Within ML-DFT (r2SCAN), CaMgPd in P4/nmm is found to have an E_coh (SOC) of 3.2 eV per atom.
Sn3Zn9Sc16Zr8 in P-4m2, tetragonal was studied in ML-DFT (r2SCAN), where its E_coh (SOC) equals 4.0 eV per atom.